Surrogate-model predictions

estimated r2SCAN+rVV10 predicts that cubic Cu3Au(100)/cubic ScAl3(100) has an interface separation energy of 3.38 J/m^2.

estimated r2SCAN+rVV10 gives cubic Li2Te(110)/tetragonal CaCrO4(100) an interface separation energy of 0.68 J/m^2.

estimated r2SCAN+rVV10 gives orthorhombic Cu3Al(100)/tetragonal BaS3(100) (remark: this method failed a lab check: work of separation) an interface separation energy of 1.54 J/m^2.

estimated r2SCAN+rVV10 predicts that cubic Fe3Si(110)/orthorhombic CaH2(011) (remark: this method failed a lab check: work of separation) has an interface separation energy of 1.89 J/m^2.

estimated r2SCAN+rVV10 gives cubic ScPt3(100)/orthorhombic Sr2Ta2O7(010) (remark: this method failed a lab check: work of separation) an interface separation energy of 1.34 J/m^2.

estimated r2SCAN+rVV10 predicts that trigonal CaMg2Sb2(0001)/tetragonal Pb2ZrTiO6(110) [perovskite (100)] has an interface separation energy of 1.33 J/m^2.

estimated r2SCAN+rVV10 gives cubic Ag(111)/tetragonal Rb2HgO2(001) (remark: this method failed a lab check: work of separation) an interface separation energy of 0.33 J/m^2.

estimated r2SCAN+rVV10 gives I41md TaAs(103) on P63/mmc YSF(10-10) (remark: this method failed a lab check: work of separation) an interface separation energy of 0.44 J/m^2.

estimated r2SCAN+rVV10 gives F-43m CdTe(111)B on P63/mmc MoS2(0001) an interface separation energy of 0.26 J/m^2.

estimated r2SCAN+rVV10 predicts that orthorhombic ScSi(001)/orthorhombic Bi2SiO5(100) (remark: this method failed a lab check: work of separation) has an interface separation energy of 2.64 J/m^2.

estimated r2SCAN+rVV10 gives tetragonal PbTiO3(100)/tetragonal TlInTe2(110) an interface separation energy of 0.49 J/m^2.

estimated r2SCAN+rVV10 predicts that hexagonal MoP(10-11)/trigonal SrMg2Sb2(0001) (remark: this method failed a lab check: work of separation) has an interface separation energy of 1.92 J/m^2.

estimated r2SCAN+rVV10 gives Pm-3m NiAl(111) on P6/mmm ThNi2(0001) an interface separation energy of 4.74 J/m^2.

estimated r2SCAN+rVV10 predicts that cubic AgBr(111)/hexagonal GaS(0001) has an interface separation energy of 0.26 J/m^2.

estimated r2SCAN+rVV10 gives P-4m2 AlInAs2(100) [zincblende (110)] on R-3m Ba3Nb2O8(01-12) an interface separation energy of 1.43 J/m^2.

estimated r2SCAN+rVV10 gives cubic SrTl(111)/trigonal AlPO4(0001) (remark: this method failed a lab check: work of separation) an interface separation energy of 1.78 J/m^2.

estimated r2SCAN+rVV10 gives tetragonal Zr2Si(001)/cubic NbO(100) an interface separation energy of 4.3 J/m^2.

estimated r2SCAN+rVV10 predicts that cubic CdSe(110)/monoclinic Cu2SiSe3(010) has an interface separation energy of 0.37 J/m^2.

estimated r2SCAN+rVV10 gives tetragonal Pt2Si(112)/orthorhombic HfGeTe4(010) (remark: this method failed a lab check: work of separation) an interface separation energy of 0.85 J/m^2.

estimated r2SCAN+rVV10 gives cubic HfIr3(100)/orthorhombic Pd3Te2(010) an interface separation energy of 3.63 J/m^2.

estimated r2SCAN+rVV10 predicts that hexagonal Pt2B(0001)/cubic TlBr(110) (remark: this method failed a lab check: work of separation) has an interface separation energy of 1.08 J/m^2.

estimated r2SCAN+rVV10 predicts that Fm-3m PmPo(100) on C2221 Y3TaO7(010) (remark: this method failed a lab check: work of separation) has an interface separation energy of 1.02 J/m^2.

estimated r2SCAN+rVV10 gives cubic Ir(100)/cubic NbRh3(111) an interface separation energy of 5.59 J/m^2.

estimated r2SCAN+rVV10 gives rhombohedral Bi(0001)/rhombohedral LaAlO3(01-12) (remark: this method failed a lab check: work of separation) an interface separation energy of 0.58 J/m^2.

estimated r2SCAN+rVV10 predicts that tetragonal In(001)/hexagonal Sc5Si3(0001) has an interface separation energy of 2.16 J/m^2.

estimated r2SCAN+rVV10 gives Fm-3m GdSb(100) on Fm-3m Mg2Si(110) (remark: this method failed a lab check: work of separation) an interface separation energy of 1.23 J/m^2.

estimated r2SCAN+rVV10 gives Pm-3m MgAg(110) on F-43m InP(110) (remark: this method failed a lab check: work of separation) an interface separation energy of 1.38 J/m^2.

estimated r2SCAN+rVV10 predicts that R-3m CuFeO2(01-12) on P63/mmc MoSe2(0001) has an interface separation energy of 0.48 J/m^2.

estimated r2SCAN+rVV10 predicts that Fm-3m MgO(100) on I-4 ZnAl2Te4(100) has an interface separation energy of 0.19 J/m^2.

estimated r2SCAN+rVV10 gives tetragonal Cr5B3(001)/hexagonal Re(10-10) an interface separation energy of 6.21 J/m^2.

estimated r2SCAN+rVV10 predicts that rhombohedral Ni3Se2(10-11)/tetragonal GeO2(100) (remark: this method failed a lab check: work of separation) has an interface separation energy of 0.45 J/m^2.

estimated r2SCAN+rVV10 gives Pnma BaCu2S2(001) on P-3m1 SrMg2Bi2(0001) an interface separation energy of 1.18 J/m^2.